These calculated values have been blurred a little, so none is exact

| formula | symmetry | system | functional | remark | result |
|---|---|---|---|---|---|
| 4H-SiC | P63mc | C vacancy beside O on the C site | approximate HSE06 | - | transition level above valence band (+1/0) 1.59 eV |
| zinc-blende BAs | - | Si_As-H_i pair | approximate HSE06 | - | binding energy when E_F lies at the valence band's top 1.56 eV |
| bixbyite Y2O3 | - | Al_Y-Hf_Y complex | approximate HSE06 | - | +1/0 level below the conduction band minimum 0.1 eV |
| germanium | - | In atom occupying a Ge site next to a Li interstitial | approximate HSE06 | - | neutral binding energy 0.93 eV |
| ZrSiO4 | I41/amd | P_Si-Y_Zr complex | approximate HSE06 | some electrons of P_Si(-3) may be the host's own | binding energy (positive if they attract) (Fermi level at the host's own trapped electron's level) -0.35 eV |
| TiO2 | - | He in interstitial configuration in the 0 charge state, rutile | approximate r2SCAN | - | kinetic barrier to long-range diffusion (along [0 0 1]) 0.02 eV |
| hexagonal BN | - | vanadium hopping between interstitial positions, charge state +2, unpaired electrons: 3 | approximate r2SCAN meta-GGA | - | (0 0 1) in-plane migration barrier 1.42 eV |
| monoclinic HfO2 | - | nearest-neighbor pair of an extra, interstitial Cu atom and Mg replacing a Hf atom | approximate HSE06 | - | E_B (neutral) 7.63 eV |
| zircon-type HfSiO4 | - | nearest-neighbour pair of a single O vacancy and substitutional N on the O site | approximate HSE06 | - | position of the +1/-1 level above the VBM 3.71 eV |
| CoSi2 | Fm-3m | Co-site Mn with an adjacent Co vacancy, fluorite-type | approximate r2SCAN | The search reached its limit of time before it had tried every likely hop, so a lower path is likelier than usual | rate-limiting migration barrier (at least along [0 1 1]) 2.49 eV |
| wurtzite AlN | P63mc | Ca_Al-Ge_Al complex | approximate HSE06 | - | binding energy of the 0 complex 0.92 eV |
| ZnS | F-43m | Ar migration by the interstitial mechanism, zinc-blende, charge 0 | approximate r2SCAN | The lowest form's or the saddle's largest moves, in the smaller cell and then in HSE06, add up to over 0.8 Å, so HSE06's value is less sure | migration barrier (in all three dimensions) 0.38 eV |
| rock-salt MgO | - | F_O bound to a nearest-neighbour O vacancy in charge state +1 | approximate r2SCAN | At the highest saddle the closed shell isn't the lowest electronic state | activation energy for migration (in all three dimensions) 3.7 eV |
| rhombohedral LaAlO3 | R-3c | Ca_La-N_O complex | approximate HSE06 | - | pair binding energy at total charge +3 1.69 eV |
| bulk 2H-WS2 | - | As on interstitial sites carrying total charge -1 | approximate HSE06 | In r2SCAN a form with the displaced host atom further from the guest, or the host further rearranged, lies up to 0.3 eV below the lowest compact form | migration barrier (within the (0 0 1) plane) 1.07 eV |
| InGaAs2 | P-4m2 | Pt atom at an interstitial site carrying total charge +1, ordered zinc-blende, unpaired electrons: 1 | approximate HSE06 | The search reached its limit of time before it had tried every likely hop, so a lower path is likelier than usual | long-range migration barrier (at least along [1 -1 0]) 0.71 eV |